Estimated by a model fitted to DFT

Q: What does estimated r²SCAN+rVV10 give for Pm-3m PrB6(111) on P-3m1 Ni2In3(10-10)?
A: The interfacial work of separation is 1.85 J m-2.

Q: What does estimated r²SCAN+rVV10 give for a cubic ScPt3(110)/Cu3Au-type NbIr3(100) stack?
A: The interfacial work of separation is 5.09 J m-2.

Q: What does estimated r²SCAN+rVV10 give for a rhombohedral PdCoO2(0001)/3C-Ag(110) stack?
A: The interfacial work of separation is 2.87 J m-2.

Q: What does estimated r²SCAN+rVV10 give for a hexagonal Co(10-11)/rhombohedral CaCO3(0001) stack (remark: this method failed a lab check: work of separation)?
A: The interfacial work of separation is 0.86 J m-2.

Task: estimate the estimated r²SCAN+rVV10 result for a hexagonal MoP(10-10)/A-Nd2O3(01-11) stack (remark: this method failed a lab check: work of separation).
Answer: interfacial work of separation 1.11 J m-2

Q: What does estimated r²SCAN+rVV10 give for a monoclinic NbAs2(20-1)/tetragonal Ta2Se(001) stack?
A: The interfacial work of separation is 0.63 J m-2.

Task: estimate the estimated r²SCAN+rVV10 result for a B1 ThSe(100)/antifluorite Ir2P(110) stack.
Answer: interfacial work of separation 2.82 J m-2

Task: estimate the estimated r²SCAN+rVV10 result for Sr(111) on MgB-ended MgB2(10−14) (aluminium diboride structure) (remark: this method has passed no lab check, and failed one on pairs that react).
Answer: interfacial work of separation 1.68 J m-2

Task: estimate the estimated r²SCAN+rVV10 result for Pm-3m Sc3InN(111) on R-3 CrBr3(0001) (remark: this method failed a lab check: work of separation).
Answer: interfacial work of separation 1.44 J m-2

Task: estimate the estimated r²SCAN+rVV10 result for a face-centered cubic Pt(100)/CrSi2-type TaGe2(10-10) stack.
Answer: interfacial work of separation 4.36 J m-2

Q: What does estimated r²SCAN+rVV10 give for a Zn(0001)/Mg-terminated MgB2(0001) (aluminium diboride structure) stack (remark: this method has passed no lab check, and failed one on pairs that react)?
A: The interfacial work of separation is 1.78 J m-2.

Q: What does estimated r²SCAN+rVV10 give for a cubic CsF(110)/cubic SrZrO3(110) stack?
A: The interfacial work of separation is 0.78 J m-2.

Q: What does estimated r²SCAN+rVV10 give for a body-centered cubic Na(110)/trigonal Ta2C(0001) stack?
A: The interfacial work of separation is 1.4 J m-2.

Q: What does estimated r²SCAN+rVV10 give for a rhombohedral Bi4Se3(0001)/tetragonal CrO2(101) stack?
A: The interfacial work of separation is 0.65 J m-2.

Q: What does estimated r²SCAN+rVV10 give for a Bi(0001)/Ti-terminated Ti2SnC(0001) (211 MAX structure) stack (remark: this method has passed no lab check, and failed one on pairs that react)?
A: The interfacial work of separation is 1.83 J m-2.

Q: What does estimated r²SCAN+rVV10 give for a Pb(001)/MoB2(01−12) (rhombohedral MoB2 structure) stack (remark: this method has passed no lab check, and failed one on pairs that react)?
A: The interfacial work of separation is 1.9 J m-2.